Estimates, from a fitted model

Columns: ML-estimated modulus of compression [GPa]; ML-estimated Young's modulus [gigapascals]; ML-estimated room-temperature thermal conductivity [W/(cm K)]
Ta3Sb3Ni4 | 150 150 0.081
Mg3(NbO4)2 | 140 200 0.0351
CaZnS2 | 61 80 0.0267
ZnBrF | 32 43 0.0193
RbP3O8 | 30 48 0.0219
NaCa2Cl5 | 23 28 0.0181
CsSbSC | 15 16 0.0112
As3Sb | 46 70 0.0379
Yb3In0.92Sc0.08O0.87 (space group #221) | 63 90 0.0452
Cs3F15P3Sb | 11 14 0.0074
AlZn | 78 90 1.42
Fe71Ge29 | 140 150 0.105
Rb2SrB2C2O9 | 41 56 0.0146
Sr0.017Ca0.983GeO3 | 190 270 0.0500
Na6Al5Hg3C15N13 | 22 19 0.0232
Ni3O | 180 170 0.242
fluorine | 4.0 9 0.0233
CoTi0.9Ge0.1O3 | 190 210 0.0342
SrReH9 | 26 44 0.0223
CsP0.1As0.9 | 15 18 0.0050
BaNi4Sn2 | 90 90 0.092
TaNb0.99Sb0.01Cr2O8 | 180 280 0.0327
NbN0.49Pb0.49 | 160 150 0.161
La3Zn2O7 | 130 150 0.0258
Ba0.42Ni4Sb10.3Sn1.7 | 80 110 0.120
Cs2Sr2Al5Cl3O17 | 48 64 0.0136
Co0.44Mn0.56Cr2O4 | 210 190 0.066
Cs2Sr4HgSeBr10 | 19 24 0.00316
CoMo2F14 | 19 31 0.0139
Fe3OsO7 | 220 230 0.073
selenium tetrafluoride | 11 18 0.0128
NaLaO2 | 78 110 0.0330